Within an ML model of a learned potential, amorphous Sr34Y34Si32 oxynitride with 21% N is found to have a density of 4.2 g cm⁻³.
Within ML-r2SCAN+rVV10, Ni(111) on TiO2-terminated BaTiO₃(001) (remark: this method failed a lab check) is found to have a reversible work per unit area to separate the interface into two free surfaces of 1.8 J/m².
Within ML-r2SCAN+rVV10, Tl₂YSb₄O₁₂F (#8) is found to have a bulk modulus of 132 GPa.
Al(111) on baddeleyite-structured ZrO₂(001) was studied in ML-r2SCAN+rVV10 (remark: this method failed a lab check), where its reversible work per unit area to separate the interface into two free surfaces equals 1.3 J/m².
Within ML-r2SCAN with hybrid band edges, amorphous Zr0.7Si0.3O2 on GaP (remark: a learned potential made the glass; this method failed a lab check) is found to have a CBO (Zr₀.₇Si₀.₃O₂ relative to GaP) of 1.5 eV.
a cubic LaMg(110) contact on cubic Be₂C(111) was studied in ML-r2SCAN+rVV10 with HSE06 band edges (remark: this method failed a lab check), where its electron barrier height equals 1.0 eV.
the Ag₃Ta/a-Al₂O₃ interface was studied in ML-r²SCAN (remark: a learned potential made the glass), where its rigid work of separation equals 0.7 J/m².
Fm-3m K2Te(111) on I4/mmm Ba2ZnN2(110) was studied in ML-r2SCAN+rVV10 with HSE06 band edges, where its band offset VBM(K₂Te) − VBM(Ba₂ZnN₂) equals -1.0 eV.
Within ML-r²SCAN, the (112) surface of Mn₂RhAu intermetallic (#47) is found to have a r2SCAN Ead(H₂O) of -0.6 eV.
the GaLa/a-Al₂O₃ interface was studied in ML-r²SCAN (remark: a learned potential made the glass; this method failed a lab check), where its Φm,eff equals 3.3 eV.
Within ML-r2SCAN+rVV10 with HSE06 band edges, Sb replacing Te in Dy₂TeS₂ (#62) (in the growth that favours it most) (remark: further charges may be stable) is found to have a formation energy ΔEf with the Fermi level at the center of the bandgap of 0.9 eV.
Within an ML model of a learned potential, amorphous aluminum tantalum silicon oxide (Ta/(Al+Ta+Si) = 0.25, Si/(Al+Ta+Si) = 0.23) is found to have a density of 4.0 g cm⁻³.
manganese orthosilicate (Mn₂SiO₄) (#70) was studied in ML-HSE06, where its formation energy from the elements equals -2.4 eV atom⁻¹.
the a-Pr₂Si₂O₇/1L-MoS₂ interface was studied in ML-r2SCAN with hybrid band edges (remark: a learned potential made the glass; this method failed a lab check; 4f levels left out), where its CBO (Pr₂Si₂O₇ relative to MoS₂) equals 3.3 eV.
Within ML-r²SCAN, the barium platinum oxide Ba₂Pt₃O₈ (#166) is found to have an effective mass of a hole (m*h) of 1.8 m_0.
Within ML-r²SCAN, Y₄Ho₅In₅Pd₂ intermetallic (#193) is found to have a formation energy from the elements of -0.7 eV atom⁻¹.